ML-r2SCAN with spin–orbit coupling predicts that ZnNbF6 (P4_2nm) has a hole-band spin splitting of 0.02 meV.

ML-r2SCAN with spin–orbit coupling predicts that Na2CaThSe4 (P2/m) has a k-linear spin-splitting coefficient of the valence band of 0.0000 eV Å.

ML-r2SCAN shifted to the HSE06 gap predicts that RuAsTe (R3) has a direct optical absorption onset E_onset at 10 μm⁻¹ of 1.71 eV.

ML-DFT (r2SCAN) predicts that MgIn7Sn8F39 (I4/m) has an E_coh (SOC) of 4.00 eV atom⁻¹.

ML-DFT (r2SCAN) predicts that ZrNb2C2 (Immm) has a longitudinal sound velocity of 7.28 km/s.

ML-DFT (r2SCAN) gives YHfSc2 (Pmmm) a product of resistivity and mean free path of 16.1 ×10⁻¹⁶ Ω m².

ML-DFT (r2SCAN) gives ZrTi2O6 (Pca2_1) a volume of 10.6 A^3/atom.

ML-DFT (r2SCAN) predicts that GdBe7Ir2C2 (P-31m) has a volumetric mass density of 8.52 g cm⁻³.

ML-DFT (r2SCAN) predicts that Ce3ReC6 (Cmc2_1) has a degree of spin polarization of the current of 2 %.

ML-DFT (r2SCAN) predicts that MgAg12Al3 (P4/mmm) has a position of the reflectivity dip of 463 nm.

ML-DFT (r2SCAN) gives Ag2ZrPt (P1) a figure of merit ρλ along the optimal transport axis of 16.4 ×10⁻¹⁶ Ω m².

ML-r2SCAN+rVV10 gives YNi2Si2 (I4/mmm) an inverse volume compressibility of 148 GPa.

ML-DFT (r2SCAN) predicts that LaSc3(BO3)4 (lanthanum scandium borate) (R3m) has a r2SCAN gap without SOC of 4.81 eV.

ML-r2SCAN+U gives Cs3Li2Co2F11 (C2/m) a magnetization of 0.011 T.

ML-r2SCAN+rVV10 shifted to the HSE06 gap gives CaIn4S7 (P-3m1) an ordinary refractive index at 589 nm of 2.74.

ML-r2SCAN+rVV10 gives Cs2Sn3S4 (Fmmm) (for T = 300 K) a phonon thermal diffusivity of 0.66 mm²/s.

ML-r2SCAN with spin–orbit coupling predicts that CaBa2O4 (R-3m) has a spin-splitting parameter α of the conduction band of 0.0000 eV Å.

ML-DFT (r2SCAN) gives ZrTiSnC (P6_3mc) (remark: probably metallic, and in good metals electrons carry most of the heat) a minimum lattice thermal conductivity κ_min of 1.15 W/m-K.

ML-r2SCAN+rVV10 predicts that NaBiCrMoO8 (P4mm) has a Young's modulus of 70 GPa.

ML-r2SCAN+rVV10 with HSE06 band edges predicts that L12 HfIr3(110)/orthorhombic GdAlO3(110) (remark: this method failed a lab check; 4f levels left out) has a p-type SBH of 3.71 eV.

ML-DFT (r2SCAN) gives ordered Sn0.25Ge0.5Si0.25 (I-42d) a gravimetric heat capacity at constant volume (298 K) of 0.309 J/(g K).

ML-DFT (r2SCAN) predicts that Ho2MgO4 (C2/m) has a Fröhlich coupling constant α for electrons of 2.43.

ML-DFT (r2SCAN) predicts that PbMgF4(131) surface (Cmcm) has an occupied surface-state energy referenced to the valence band top of 0.307 eV.

ML-r2SCAN+rVV10 predicts that K2NaScCl6 (R-3) has a spacing of the two lowest CBs of 0.00 eV.